monoclinic Cu4Al intermetallic (P21/m) / ML-DFT (r2SCAN) / imaginary part of the interband dielectric function at 0.75 eV: 39.7
monoclinic barium scandium tin antimonide (Ba2ScSn2Sb4) (C2/m) / ML-r2SCAN+rVV10 / imaginary part of the interband dielectric function at 0.75 eV: 15.1
tetragonal TiFe2B2N (I4/mmm) / ML-DFT (r2SCAN) / imaginary part of the interband dielectric function at 0.75 eV: 41.6
LiTi10Zn4Ir (I4/mmm) / ML-DFT (r2SCAN) / imaginary part of the interband dielectric function at 0.75 eV: 43.2
monoclinic Ca4Ag2Au3 intermetallic (C2/m) / ML-DFT (r2SCAN) / imaginary part of the interband dielectric function at 0.75 eV: 48.3
cubic Y4Nb2CuPt intermetallic (Fm-3m) / ML-DFT (r2SCAN) / imaginary part of the interband dielectric function at 0.75 eV: 57
hexagonal ZnMgAg intermetallic (P-62m) / ML-DFT (r2SCAN) / imaginary part of the interband dielectric function at 0.75 eV: 68
tetragonal Hf2TaCo intermetallic (P4/mmm) / ML-DFT (r2SCAN) / imaginary part of the interband dielectric function at 0.75 eV: 51.0